Rough figures, taken from calculations and perturbed at random

| Crystal | Case | Method | Complex binding energy for Si_{Hf}[0] + Ta_{Hf}[0] -> (Si_{Hf}-Ta_{Hf})[0] (energy cost of separating the pair) [eV] |
|---|---|---|---|
| m-HfO2 | Ta at the Hf position paired with Si at the Hf position | approximate HSE06 hybrid DFT | 0.2 |